1. LuNaP2S6 in P-1, Mg substituting for Lu, in the growth that favours it most: ML-r²SCAN with HSE06 band edges (remark: further charges may be stable) formation energy with the Fermi level at midgap 0.00 eV
2. CdK2P2Sr in Pmc21, Pb substituting for Sr: an ML model of the study of a defect (r²SCAN+rVV10, against HSE06's band edges) (remark: further charges may be stable) ΔHf of the defect at EF = E_VBM + Eg/2 in its most favorable growth limit 0.58 eV
3. BiLi3Ni2O6 in Fddd, Mn substituting for Ni, in the growth that favours it most: ML-r²SCAN with HSE06 band edges (remark: further charges may be stable) formation energy with the Fermi level at midgap 0.34 eV
4. amorphous Sn51Sb20In16Zn13 oxide: ML-r²SCAN+rVV10 (remark: a learned potential made the glass) elastic modulus 116 GPa
5. ordered Ga0.5Al0.5Sb in R3m, Yb substituting for Ga, in the growth that favours it most: ML-r²SCAN+rVV10 with HSE06 band edges (remark: further charges may be stable) formation energy with the Fermi level at midgap 2.02 eV
6. Fe7Mo2Ti4 in R-3m: ML-r2SCAN modulus of elasticity in shear 87 GPa
7. CoAl on 4H-SiC(000-1): ML-r2SCAN interfacial energy 1.69 J m-2
8. BCu2GaS4 in I-4, Sr substituting for Cu: ML-HSE06 (remark: further charges may be stable) acceptor ionization energy (0/-1) 2.57 eV